Surrogate-model predictions

Ba3Sc4O9 in R-3m, Te on O's site, in the growth that favours it most / ML-r²SCAN with HSE06 band edges (remark: further charges may be stable) / formation energy (E_F = E_g/2) 3.47 eV
a-Ge₂₃As₂₃Sb₁₄Se₇S₃₃ / ML-r²SCAN+D3 (remark: a learned potential made the glass) / estimated gap without tail states 1.44 eV
AcSeBr in P3m1 / ML-r²SCAN+rVV10 / m_e* 0.78 mₑ
Sr3V3Sb2O14 in P-1 / ML-r2SCAN / B_0 71 GPa
Ag in P63/mmc, dilute limit of Cu doping / ML-r2SCAN / solution energy E_sol (elemental solute reference) 0.44 eV
YAg on Si(001), with segregated Ga / ML-r²SCAN with HSE06 band edges (remark: this method failed a lab check) / φ_Bn 0.17 eV
Mg2ZnO3 in Cmc21 / ML-HSE06 / high-frequency relative permittivity 3.00
KNb0.5Sb0.5O3/BiAl0.75Ga0.25O3 on Ba0.5Sr0.5TiO3(001) / an ML model of a dielectric-dependent hybrid+SOC (remark: this method failed a lab check) / ΔE_v (KNb0.5Sb0.5O3 relative to BiAl0.75Ga0.25O3) -1.06 eV
Pt2YN in Immm, (001) face / ML-r2SCAN / surface energy σ 1.36 J/m²
CsH3 in Cmcm / ML-r2SCAN (remark: without LO-TO splitting) / ω_max(Γ) 2243 cm⁻¹
Ga0.17Te0.83 glass / ML-r²SCAN+D3 (remark: a learned potential made the glass) / per-atom formation energy -0.05 eV/atom
Pt3Sn(111) on YF3(001) (β-YF3 type) / ML-r²SCAN+rVV10 with HSE06 band edges / φ_Bn 4.96 eV
CdFe2(AsO4)2(OH)2 in P21/c / ML-r²SCAN+U / hole effective mass m_p* 5.8 mₑ
Ba0.5Sr0.5HfO3/Ba0.5Sr0.5TiO3 on Sr0.5Pb0.5Hf0.75Ti0.25O3(001) / an ML model of a dielectric-dependent hybrid+SOC (remark: this method failed a lab check) / ΔE_c (Ba0.5Sr0.5TiO3 relative to Ba0.5Sr0.5HfO3) -2.01 eV
junction between GaN and In0.1875Al0.5Ga0.3125N on Al0.1875Ga0.8125N(0001) / ML-HSE06+SOC (remark: this method failed a lab check) / ΔE_c (In0.1875Al0.5Ga0.3125N relative to GaN) -0.01 eV
Mg2BrCl3 in R-3m, interstitial H / ML-DD-RSH-CAM (remark: further charges may be stable) / (0/+) CTL above the VBM 4.90 eV
P0.53La0.3Zr0.17O2.115 glass / ML-r2SCAN (remark: a learned potential made the glass) / dielectric constant κ (static) 11.8
Mo0.26Te0.74 glass / ML-r²SCAN+D3 (remark: a learned potential made the glass) / estimated gap without tail states 1.19 eV
Rh–O-terminated diamond(111) interface / ML-r2SCAN / interfacial energy -0.21 J/m²
FeTi3TaO10 in P42nm / ML-r²SCAN+U+rVV10 / m_e* 5.4 mₑ
Lu2IrRu3 in R-3m / ML-r2SCAN / B_0 204 GPa
HfZr3Pb8O16 in I4/mmm / ML-r²SCAN+rVV10 / B_0 70 GPa
WMn4Al3 in P4/mmm, (112) face / ML-PBEsol / surface energy σ 2.63 J/m²
RbBa7Sc4Sn4O24 in P-4m2 / ML-r2SCAN / shear elastic modulus 79 GPa
Co3SbAs2 in I4/mmm / ML-r²SCAN+rVV10, from the Fermi surface / mean plasma energy ħω_p 4.45 eV
In5GaS8 in I-4, (101) face / ML-r2SCAN / surface energy σ 0.20 J/m²
Cd(0001) on BeAl2O4(101) (olivine type) / ML-r²SCAN+rVV10 with HSE06 band edges / φ_Bn 4.30 eV
GaTa3N6 in Cm / ML-r2SCAN / high-frequency relative permittivity 9.3
Hf2TiSiO8 in I-4 / ML-HSE06 / estimated band-gap energy 4.85 eV
CuGa2AsSe2 in Cmc21, at 300 K / ML-r²SCAN+rVV10 / lattice thermal conductivity without isotope scattering 9.4 W/m-K
HgBe7Te8 in P4/m / ML-r2SCAN / estimated band-gap energy 1.48 eV
amorphous Mo16Se84 / ML-r²SCAN+rVV10 (remark: a learned potential made the glass) / E-modulus 17.7 GPa